compound & space group & system & theory & remark & result \\
\hline
amorphous N$_{84}$P$_{10}$C$_6$ & - & - & ML-r²SCAN & a learned potential made the glass & density 3.03 g/cc \\
Lu3Hg9RhW3O24 & P-1 & - & ML-HSE06 & - & high-frequency dielectric constant 4.93 \\
Al$_3$As$_4$CdLi & #215 & As$_{\mathrm{Cd}}$ defect, under the most favorable growth conditions for the defect & ML-r2SCAN+rVV10 with HSE06 band edges & further charges may be stable & formation energy for E$_F$ in the middle of the band gap 1.73 eV \\
BaSiZr & #63 & (1 5 1) face & ML-r²SCAN & - & work function 2.41 eV \\
HfMgN$_3$Ta & #160 & - & ML-r2SCAN, quasi-harmonic to first order & - & mean linear thermal expansion coefficient at 300 K from r2SCAN 6.9 ×10⁻⁶ K⁻¹ \\
bilayer of GeAs$_2$S$_6$ & - & - & ML-r2SCAN+rVV10 & this method failed a lab check & interlayer separation energy 0.262 J/m2 \\
amorphous Ti35Fe35Y30 oxide & - & - & ML-r2SCAN+rVV10 & a learned potential made the glass & formation energy -3.16 eV per atom \\
TiAl(101) on MgTiO3(10−14) (ilmenite structure) & - & - & ML-r2SCAN+rVV10 with HSE06 band edges & - & n-type barrier height 0.79 eV \\
amorphous Y$_{0.58}$Ga$_{0.42}$O$_{0.965}$N$_{0.357}$ & - & - & ML-HSE06 & a learned potential made the glass & predicted E$_g$ including tail states 3.56 eV \\
BaIrRu & #62 & - & ML-r²SCAN & - & bulk modulus K 88 GPa \\
Ba10Ga3Fe15Ge17 & P-4 & - & ML-r²SCAN & - & plasma frequency ω$_p$ 1.09 eV \\
Pt3O7 & Imma & - & ML-r²SCAN & - & ΔE$_f$ -0.38 eV per atom \\
MgRb$_2$S$_6$U$_2$ & #12 & - & ML-r2SCAN+rVV10 & - & plasma frequency ω$_p$ 0.35 eV \\
K9Mg8Cr2Fe2O16 & P2/m & - & ML-r2SCAN+U & - & ΔE$_f$ -2.16 eV per atom \\
amorphous Si69B22P9 oxide & - & - & ML-r2SCAN+rVV10 & a learned potential made the glass & formation energy -2.82 eV per atom \\
In$_{0.9375}$Al$_{0.0625}$As$_{0.875}$Sb$_{0.125}$/InAsP (P content 56.25%) heterojunction on InP(001) & - & - & ML-HSE06 with spin–orbit coupling & this method failed a lab check & hole barrier from In$_{0.9375}$Al$_{0.0625}$As$_{0.875}$Sb$_{0.125}$ into InAs$_{0.4375}$P$_{0.5625}$ 0.45 eV \\
AlCaCu & #74 & (0 1 1) face & ML-r²SCAN & - & work function 2.53 eV \\
MnCo2B & Pnma & (010) surface & ML-r²SCAN & - & surface formation energy 2.59 J/m2 \\
YNiSb(110)/Sb$_2$Te$_3$(0001) heterostructure & - & - & ML-r2SCAN+rVV10 with HSE06 band edges & - & hole barrier from YNiSb into Sb$_2$Te$_3$ 0.29 eV \\
O$_{32}$Si$_7$Sr$_{16}$W & #1 & - & ML-r²SCAN & - & hole effective mass m$_h$* 29.3 m0 \\
C$_4$InKN$_4$ & #88 & - & ML-r²SCAN & - & predicted E$_{gap}$ 6.34 eV \\
BCaIr & #187 & - & ML-PBEsol with spin–orbit coupling & - & resistivity ρ at 300 K 19.1 uOhm cm \\
amorphous Si0.6In0.4O1.8 on 4H-SiC & - & - & ML-r2SCAN with hybrid band edges & a learned potential made the glass; this method failed a lab check & ΔE$_c$ (Si$_{0.6}$In$_{0.4}$O$_{1.8}$ relative to 4H-SiC) -0.32 eV \\
IrPPd$_3$Si$_3$Te$_4$ & #4 & - & ML-HSE06 with spin-orbit coupling where it matters, over all directions & - & conduction-band effective mass 0.40 m0 \\
BNi$_4$P & #15 & neutral v$_{\mathrm{B}}$ defect, B-rich limit & ML-r²SCAN & - & E$_f$ 0.90 eV \\
Cr(110) on GeO2(101) (rutile structure) & - & - & ML-r2SCAN+rVV10 with HSE06 band edges & - & n-type barrier height 0.40 eV \\
BaNb2P2O11 & R-3m & Nb and P on each other's sites, charge: 0 & ML-r²SCAN & - & site-exchange energy for two neighboring atoms 2.35 eV \\
amorphous Ge$_{23}$Se$_{56}$Te$_{21}$ & - & - & ML-r2SCAN+rVV10 & a learned potential made the glass & density 4.52 g/cc \\
Mn$_4$PSbSe$_{12}$Tl$_6$ & #12 & - & ML-r2SCAN+rVV10 & - & bulk modulus K 36.8 GPa \\
O$_{12}$SeSr$_4$Te$_3$ & #186 & - & ML-r²SCAN & - & high-frequency dielectric constant 3.61 \\
GaLa$_3$Pd$_5$S$_{10}$Se$_3$ & #12 & - & ML-PBEsol & - & ΔE$_f$ -1.02 eV per atom \\
Ge in Cu at 450 K & - & - & ML-r²SCAN & - & ΔG$_{seg}$ at grain boundaries -0.40 eV \\